Surrogate-model predictions

ML-predicted r2SCAN+rVV10 run on TiAl(110) (P4/mmm) grown on Cu3Ge(100) (Pmmn) finished: work of separation W_sep = 2.8 J/m²
ML-predicted r2SCAN+rVV10 run on P6/mmm ZrB2(0001) on Fm-3m HoS(100) finished: work of separation W_sep = 2.3 J/m²
ML-predicted r2SCAN+rVV10 run on TaRu(110) (P4/mmm) grown on Li2AgSb(100) (F-43m) (remark: this method failed a lab check: work of separation) finished: work of separation W_sep = 2.1 J/m²
ML-predicted r2SCAN+rVV10 run on I4/m Nb5Te4(110) on Fd-3m Bi2Ir2O7(100) finished: work of separation W_sep = 1.3 J/m²
ML-predicted r2SCAN+rVV10 run on MgCu2(111) (Fd-3m) grown on La2O2S(0001) (P-3m1) (remark: this method failed a lab check: work of separation) finished: work of separation W_sep = 1.1 J/m²
ML-predicted r2SCAN+rVV10 run on Cr2AlC(0001) (P6_3/mmc) grown on Nd2O2Se(0001) (P-3m1) (remark: this method failed a lab check: work of separation) finished: work of separation W_sep = 2.1 J/m²
ML-predicted r2SCAN+rVV10 run on GaSe(0001) (P6_3/mmc) grown on RbAgO(110) (I4/mmm) finished: work of separation W_sep = 0.3 J/m²
ML-predicted r2SCAN+rVV10 run on Cu2S(100) (P4_32_12) grown on InS(010) (Pnnm) finished: work of separation W_sep = 0.6 J/m²